BaCaPdAu [R3m, No. 160] was studied in ML-DFT (r2SCAN), where its B0 equals 35.1 GPa. Within ML-r²SCAN+rVV10, the (10-1) surface of Y2Mn2AlCuTe7 [P-1] is found to have an E_vac − E_VBM of 5.04 eV. A neutral Fe vacancy in LaFeB [P4/nmm, No. 129] (Fe-rich) was studied in ML-DFT (r2SCAN), where its E_f equals 1.82 eV. Within ML-r²SCAN+rVV10, MgIn2SnP4 [I-42m, No. 121] is found to have a hole effective mass mh* of 0.58 m_0. the Be3Sc/SiO2 interface was studied in ML-DFT (r2SCAN) (remark: a learned potential made the glass; this method failed a lab check), where its effective work function equals 3.35 eV. benitoite-type TlGe3TaO9 was studied in ML-DFT (r2SCAN), where its ion-clamped dielectric constant equals 3.39. Hf4MgZrN5 [Imma, No. 74] was studied in ML-DFT (r2SCAN), where its B0 equals 242 GPa. Within ML-HSE06 with spin–orbit coupling, Zn0.3125Cd0.6875Se/In0.6875Al0.3125P on InP(001) (remark: this method failed a lab check) is found to have a VBO (Zn0.3125Cd0.6875Se relative to In0.6875Al0.3125P) of -0.28 eV. InGeSe glass (atomic ratio In:Ge:Se = 34:18:48) was studied in ML-r²SCAN+rVV10 (remark: a learned potential made the glass), where its elastic modulus equals 35.4 GPa. Within ML-r²SCAN+rVV10, TiSbSe glass (atomic ratio Ti:Sb:Se = 45:9:46) (remark: a learned potential made the glass) is found to have an energy of formation from the elements of -0.87 eV atom⁻¹. Na9MgB3H12 [C2, No. 5] was studied in ML-DFT (r2SCAN), where its shear modulus equals 12.6 GPa. C8H8Cu2Sc4N4O13 [P-1, No. 2] was studied in ML-hybrid DFT (HSE06), where its predicted VBM–CBM gap equals 3.36 eV. Within ML-DFT (r2SCAN), Cs3TiPd4C36N12 [P-1, No. 2] is found to have a shear modulus of 44.9 GPa. Na2CdSnS4 [I-42m, No. 121] was studied in ML-r²SCAN+rVV10, where its hole effective mass mh* equals 1.23 m_0. Within ML-r²SCAN+rVV10, amorphous Ni71Nb29 oxide (remark: a learned potential made the glass) is found to have an energy of formation from the elements of -2.12 eV atom⁻¹. Within ML-DFT (r2SCAN), TiN on amorphous Al2O3 (remark: a learned potential made the glass; this method failed a lab check) is found to have an effective work function of 3.43 eV.